Surrogate-model predictions

{"formula": "diamond cubic Si", "sg": "Fd-3m", "case": "interstitial Mn next to interstitial vanadium (V, which isn't a vacancy)", "xc": "surrogate HSE", "binding energy (Mn_i (q = +1) + vanadium_i (q = +1) → (Mn_i-vanadium_i) (q = +2), > 0 is attractive) [eV]": 0.64}
{"formula": "wurtzite GaN", "case": "Li on Ga's site next to interstitial Cu", "xc": "surrogate HSE06", "remark": "shallow levels aren't counted", "transition level below conduction band (0/-1) [eV]": 1.42}
{"formula": "hafnon (HfSiO4)", "case": "one Sr atom in place of a host Hf atom with Mg at a site normally held by Hf as its nearest neighbour", "xc": "ML-HSE06", "binding energy of the neutral pair [eV]": 1.08}
{"formula": "4H-silicon carbide", "sg": "P6₃mc", "case": "complex formed by I incorporated on the Si sublattice and a vanadium interstitial", "xc": "ML-predicted hybrid DFT (HSE06)", "Eb (energy released on pairing) for (I_Si–vanadiumᵢ)[+1] formed from I_Si[+1] + vanadiumᵢ[0] [eV]": 1.49}
{"formula": "orthorhombic Si2N2O", "case": "As on N's site next to Ge on Si's site", "xc": "ML-predicted HSE06", "remark": "shallow levels aren't counted", "0/-2 level, VBM-referenced [eV]": 5.02}
{"formula": "crystalline InGaZnO4, with Ga and Zn ordered in rows", "case": "substitutional manganese on the indium sublattice next to a gallium interstitial", "xc": "ML-predicted HSE06", "binding energy for all-neutral constituents [eV]": 0.85}
{"formula": "MgO", "sg": "Fm-3m", "case": "Cu on Mg's site next to a vacancy of Mg", "xc": "estimated HSE06", "fixed-charge binding energy for Cu_Mg(+1) + v_Mg(-2) → Cu_Mg–v_Mg(-1) [eV]": 1.22}
{"formula": "h-BN", "sg": "P63/mmc", "case": "Sr_B substitutional defect paired with one C atom in place of a host B atom at nearest-neighbour distance", "xc": "ML-HSE06", "remark": "shallow levels aren't counted", "ε(+1/0) above the valence band maximum [eV]": 1.38}
{"formula": "alpha-quartz SiO2", "sg": "P3221", "case": "first-neighbour pair formed by the Al_Si substitutional defect and one Sr atom in place of a host Si atom", "xc": "ML-HSE06", "binding energy of the complex formed via Al_Si(-1) + Sr_Si(-2) → Al_Si–Sr_Si(-3) [eV]": -1.81}
{"formula": "zinc-blende ZnSe", "case": "Si on Zn's site next to Zr on Zn's site", "xc": "ML-predicted HSE06", "binding energy for all-neutral constituents [eV]": 0.44}
{"formula": "ZrSiO4", "sg": "I41/amd", "case": "complex of a P atom occupying an O site and a Ti_Zr substitution", "xc": "ML-estimated HSE06", "remark": "shallow levels aren't counted", "location of ε(-1/-2) above the valence band edge [eV]": 4.58}
{"formula": "zinc-blende GaAs", "sg": "F-43m", "case": "Se at an As site beside F at an As site", "xc": "ML-estimated HSE06", "complex binding energy with E_F at the valence band's top [eV]": -0.37}
{"formula": "β-Ga2O3", "case": "Ga-site Nb with an adjacent Ga vacancy with charge -3", "xc": "ML-estimated r2SCAN", "migration enthalpy [eV]": 2.44}
{"formula": "α-Al2O3", "sg": "R-3c", "case": "In_Al substitutional defect next to substitutional Be on the Al site", "xc": "estimated HSE06", "remark": "shallow levels aren't counted", "ε(0/-1) − E_V [eV]": 1.22}
{"formula": "monoclinic HfO2", "case": "nearest-neighbor pair of interstitial N and Sc on the Hf site", "xc": "surrogate HSE06", "binding energy (positive if they attract) (Fermi level at mid-gap) [eV]": 0.01}
{"formula": "2H-MoS2", "sg": "P63/mmc", "case": "complex of Al in place of one Mo atom and Y substituting for Mo", "xc": "ML-HSE06", "remark": "shallow levels aren't counted", "transition level above valence band (-1/-2) [eV]": 0.33}
{"formula": "β-Si3N4", "case": "complex of a vacancy on the N sublattice and substitutional Hf on the Si site at nearest-neighbour separation", "xc": "ML-estimated HSE06", "remark": "shallow levels aren't counted", "transition level below conduction band (+1/0) [eV]": 3.45}
{"formula": "Mo", "sg": "Im-3m", "case": "niobium migration by the vacancy mechanism, bcc, on Mo's site, paired with a vacancy of Mo", "xc": "ML-r2SCAN", "migration barrier [eV]": 1.5}
{"formula": "wurtzite AlN", "case": "Nb-on-Al substitution immediately neighbouring one Li atom in an interstitial position", "xc": "estimated HSE06", "remark": "shallow levels aren't counted", "transition level above valence band (0/-1) [eV]": 4.78}
{"formula": "SrTiO3", "sg": "I4/mcm", "case": "H in interstitial configuration [-1], tetragonal", "xc": "surrogate HSE06", "migration barrier [eV]": 0.92}
{"formula": "diamond", "case": "complex of one Cl atom in an interstitial position and the C interstitial at nearest-neighbour separation", "xc": "ML-HSE06", "complex binding energy, C_i(-1) + Cl_i(0) → C_i–Cl_i(-1) [eV]": 4.84}
{"formula": "rutile SnO2", "sg": "P42/mnm", "case": "interstitial Fe next to interstitial vanadium (V, which isn't a vacancy)", "xc": "estimated HSE06 hybrid DFT", "remark": "shallow levels aren't counted", "E(1+/0) - E_VBM [eV]": 2.63}
{"formula": "monoclinic ZrO2", "case": "nearest-neighbour configuration of the Li_i defect and the Al-on-Zr substitution", "xc": "ML-predicted HSE06", "binding energy with the Fermi level at mid-gap [eV]": 1}
{"formula": "wurtzite ZnO", "case": "vacancy on the O sublattice directly beside an extra Mn atom between lattice sites", "xc": "ML-predicted HSE06", "reaction energy gain for v_O(0) + Mn_i(+1) → v_O–Mn_i(+1) [eV]": 0.77}